Estimates, from a fitted model

Table. ML-estimated electron work function [eV].
CH6NZrCl3 | 5.00
Sc3Si5 | 4.19
Te2Cl | 5.05
La0.9Ca0.1B6 | 2.71
Ca2NCl0.6Br0.4 | 3.06
MnSi2 | 4.57
Tl2SbGaTe4 | 5.00
LaYS3 | 4.31
Ca15PtAu9 | 2.89
K3Ga3SiSe8 | 4.57
HgAs | 4.67
PbBi0.5Sb1.5Te4 | 5.10
Ga2Al0.6In0.4 | 4.11
Sc3Te4 | 4.40
H4BrAu4F | 4.96
Lu2C | 3.15